According to ML-r²SCAN, the (001) surface of La8Ga2Al [Immm] has a work function φ of 2.76 eV.

According to ML-r2SCAN with HSE06 band edges, Nb on Th's site in Mg4ThS6 [P21212] (in the growth that favours it most) (remark: further charges may be stable) has a formation energy for E$_F$ in the middle of the band gap of 1.28 eV.

According to ML-r2SCAN+rVV10 with HSE06 band edges, the rhombohedral Sb$_2$Te$_3$ (0001)/rhombohedral Bi$_2$Se$_3$ (0001) heterointerface has a ΔE$_v$ (film relative to the substrate) of 0.89 eV.

According to ML-r2SCAN+rVV10, Ba$_2$O$_8$P$_2$STh [P6$_3$/mmc] has a m$_e$* of 3.1 m_0.

According to ML-r²SCAN, the Ti-Os-Al compound Ti$_6$Os$_7$Al$_{16}$ [Fm$\bar{3}$m] has an estimated band-gap energy of 0.00 eV.

At the ML-r2SCAN+rVV10 with HSE06 band edges level, the monolayer PdSe$_2$/Ni (100) interface (remark: this method failed a lab check) shows an n-type Schottky barrier height of 1.03 eV.

According to ML-HSE06 + spin-orbit coupling, the interface of Si$_{0.21875}$Ge$_{0.75}$Sn$_{0.03125}$ with InP, strained to InP (001) (remark: this method failed a lab check) has a ΔE$_c$ (second layer relative to the first layer) of 0.11 eV.

At the ML-r²SCAN level, the (10-12) surface of KSc2Ga3 [P-3m1] shows an E$_{surf}$ of 0.69 J/m2.

At the ML-r2SCAN+rVV10 level, MgCd$_3$S$_4$ (magnesium cadmium sulfide) [Pmn2$_1$] (temperature: 300) shows an isotopically pure average lattice thermal conductivity at 300 K (r2SCAN, BTE) of 6.2 W m-1 K-1.

At the ML-r2SCAN+rVV10 level, C$_{13}$H$_{16}$N$_2$O$_3$Zr [P$\bar{1}$] shows a m$_e$* of 7.9 m_0.

At the ML-r2SCAN+U level, the (01-13) surface of Ra3CdSi2O8 [P-3m1] shows an ionization potential of 4.68 eV.

At the ML model of the study of a defect (r2SCAN, against HSE06's band edges) level, Mg$_{\mathrm{i}}$ in MgTe (magnesium telluride) [P6$_3$mc] (remark: further charges may be stable) shows a defect formation energy E$_f$ (E$_F$ at midgap, most favorable chemical potentials) of 0.89 eV.

According to ML-r²SCAN, K3WO5 [R-3m] has a hole effective mass m$_h$* of 13.2 m_0.

At the ML-r2SCAN+rVV10 level, the (111) surface plane of Ba$_3$Al$_2$As$_4$ (barium aluminum arsenide) [C2/c] shows an ionization potential of 3.52 eV.

At the ML-r²SCAN level, W4Re [I4/m] shows a shear elastic modulus of 161 GPa.

At the ML-r2SCAN+rVV10 level, bilayer TaMnTe3 (remark: this method failed a lab check) shows a work of adhesion of 0.327 J/m2.

At the ML-PBEsol level, SrCo2 [Fd-3m] shows an intrinsic resistivity at 300 K of 41.1 μΩ·cm.

According to an ML model of a dielectric-dependent hybrid + spin-orbit coupling, Y0.5Bi0.5Al0.5Lu0.5O3/LaScO3 on GdScO3(001) (remark: this method failed a lab check) has a ΔE$_c$ (second layer relative to the first layer) of 1.18 eV.

According to ML-r2SCAN+rVV10, trigonal CaZn$_2$P$_2$ (0001) covered by hexagonal Hf$_5$Si$_3$ (0001) (remark: this method failed a lab check) has an interfacial work of separation of 2.46 J/m2.

At the ML-HSE06 level, Ga$_{0.36}$Ge$_{0.3}$Sb$_{0.2}$Se$_{0.14}$ glass (remark: a learned potential made the glass) shows an estimated electronic gap not counting tail states of 1.57 eV.

According to ML-r2SCAN+rVV10 with HSE06 band edges, cubic ScAl$_3$ (110) on top of orthorhombic BaPbO$_3$ (001) (remark: this method failed a lab check) has an n-type Schottky barrier height of -1.00 eV.

According to ML-r2SCAN+rVV10, InLa$_3$Sb$_3$Si$_3$Sn$_5$ [R$\bar{3}$m] has an estimated band-gap energy of 0.00 eV.

At the ML-GW (G₀W₀@HSE06) level, ZrV$_2$B$_6$ (zirconium vanadium boride) [P6/mmm] shows an estimated band-gap energy of 0.23 eV.

At the ML-r2SCAN+rVV10 level, K$_2$PaNp$_2$S$_6$ (potassium protactinium neptunium sulfide) [C2/m] shows a heat of formation of -1.92 eV per atom.